Machine-learning estimates, not calculations

Crystal & Space group & Case & Method & Remark & Result \\
\hline
anatase (TiO2) & - & nearest-neighbour configuration of the La_Ti substitutional defect and Ca occupying one Ti site & surrogate HSE06 & shallow levels aren't counted & position of the -1/-3 level above the VBM 1.43 eV \\
β-Si3N4 & - & single La atom replacing Si in the first coordination shell of Li occupying one Si site & estimated HSE06 & shallow levels aren't counted & ε(-1/-2) − E_V 2.18 eV \\
3C-SiC & F-43m & H_i-Li_i complex & ML-estimated HSE06 & shallow levels aren't counted & thermodynamic charge transition level (+2/0) from the valence band 1.19 eV \\
polar orthorhombic HfO2 & - & Ag substituting for Hf with the Hf monovacancy as its nearest neighbour & surrogate HSE06 & shallow levels aren't counted & location of ε(-6/-7) above the valence band edge 2.61 eV \\
bixbyite In2O3 & Ia-3 & S on O's site next to Ti on In's site & estimated HSE06 & shallow levels aren't counted & ε(+5/+3) above the valence band maximum 0.67 eV \\
monoclinic ZrO2 & P21/c & Ta on Zr's site next to interstitial Ni & ML-HSE06 & shallow levels aren't counted & ε(-1/-2) above the valence band maximum 5.15 eV \\
theta-Al2O3 & - & Ag_Al substitutional defect in the first coordination shell of Te substituting for O & estimated HSE06 & shallow levels aren't counted & -1/-2 ionization level above the VBM 3.34 eV \\
β-Ga2O3 & - & nearest-neighbour pair of the O_i defect and one Ni atom in an interstitial position & ML-predicted HSE06 & shallow levels aren't counted & energy of the -1/-2 transition above the valence band top 4.06 eV \\